These calculated values have been blurred a little, so none is exact

{"compound": "monoclinic HfO2", "system": "F at an interstitial site as a nearest neighbour of Nb on the Hf sublattice", "method": "approximate HSE06", "remark": "Nb_Hf–F_i can rearrange into a lower defect", "energy of the 0/-1 transition above the valence band top [eV]": 4.08}
{"compound": "Ga2O3", "space_group": "C2/m", "system": "migration of interstitial nickel, β-phase, charge +1, unpaired electrons: 1", "method": "approximate r2SCAN", "migration barrier (along [0 1 0]) [eV]": 0.1}
{"compound": "4H-SiC", "system": "extra, interstitial fluorine atom beside a carbon interstitial", "method": "approximate HSE06", "remark": "the host may rearrange around C_i–F_i(0)", "binding energy (positive if they attract) (C_i(+1) + F_i(-1) → C_i–F_i(0)) [eV]": 1.17}
{"compound": "Hf0.5Zr0.5O2 in hafnia's polar orthorhombic form, with Hf and Zr in alternate (001) planes", "system": "interstitial In atoms, q = +3", "method": "approximate HSE06", "remark": "r2SCAN's barrier changed by +0.40 eV from the smaller supercell to the larger, so it may not be converged in the cell's size", "kinetic barrier to long-range diffusion (along [1 0 0]) [eV]": 1.93}
{"compound": "bixbyite Sc2O3", "system": "nearest-neighbour configuration of a single Al atom replacing Sc and a single O vacancy", "method": "approximate HSE06", "binding energy (positive if they attract) (Al_Sc(0) + v_O(0) → Al_Sc–v_O(0)) [eV]": -0.08}
{"compound": "α-Al2O3", "system": "C at an O site next to Mg in place of one Al atom", "method": "approximate HSE06", "remark": "C_O–Mg_Al(+5) may not be converged; C_O(+6) may not be converged", "binding energy (attraction positive) for C_O(+6) + Mg_Al(-1) → C_O–Mg_Al(+5) [eV]": 2.87}
{"compound": "bulk hexagonal BN", "system": "complex of substitutional Be on the B sublattice and Mg substituting for B", "method": "approximate HSE06", "remark": "Be_B–Mg_B(+2) can rearrange into a lower defect; the host may rearrange around Be_B–Mg_B(+1)", "thermodynamic charge transition level (+2/+1) from the valence band [eV]": 0.21}
{"compound": "wurtzite GaN", "system": "Li interstitial carrying total charge +1", "method": "approximate r2SCAN", "diffusion barrier (along [0 0 1]) [eV]": 1.69}
{"compound": "wurtzite AlN", "space_group": "P63mc", "system": "Ga on Al's site next to interstitial N", "method": "approximate HSE06", "position of the +1/0 level above the VBM [eV]": 2.14}
{"compound": "hexagonal La2O3", "system": "nearest-neighbour configuration of the V_La defect and a single Si atom replacing La", "method": "approximate HSE06", "remark": "the host may rearrange around Si_La–v_La(-4); Si_La–v_La(-4) may not be converged; Si_La–v_La can rearrange into a lower defect", "pair binding energy (Si_La(-1) + v_La(-3) → Si_La–v_La(-4)) [eV]": 0.2}
{"compound": "silicon", "system": "Ga occupying one Si site with In substituting for Si as its nearest neighbour", "method": "approximate HSE06", "E_C − ε(-1/-2) [eV]": -0.3}
{"compound": "low quartz (SiO2)", "system": "nearest-neighbor pair of P on the Si site and an As atom occupying a Si site", "method": "approximate HSE06", "energy released by the reaction As_Si(+1) + P_Si(+1) → As_Si–P_Si(+2) [eV]": -1.16}
{"compound": "monoclinic ZrO2", "system": "vacant O site beside a Sr atom occupying a Zr site", "method": "approximate HSE06", "remark": "the host may rearrange around Sr_Zr–v_O(+2); the host may rearrange around Sr_Zr(0)", "binding energy (positive if they attract) (Sr_Zr(0) + v_O(+2) → Sr_Zr–v_O(+2)) [eV]": 0.95}
{"compound": "zinc-blende GaAs", "system": "B on the Ga site paired with N replacing an As atom", "method": "approximate HSE06", "Fermi-level-dependent binding energy at the valence band's top [eV]": -0.54}
{"compound": "Cu", "space_group": "Fm-3m", "system": "vacancy-mediated manganese diffusion, fcc, on Cu's site, paired with a vacancy of Cu", "method": "approximate r2SCAN", "migration barrier (in all three dimensions) [eV]": 0.66}